Compound; Symmetry; Method; Conduction spin splitting coefficient α [eV Å]
CsRbGeO3; C2/m; ML-r2SCAN + SOC; 0.0000
lithium tellurate (Li2TeO4); P21/c; ML-r2SCAN + SOC; 0.0000
Hf1 O7 Sn1 Te2; Pm; ML-r2SCAN + SOC; 0.2394
I1 Sb1 Se2 Sn1; P321; ML-r2SCAN + SOC; 0.6471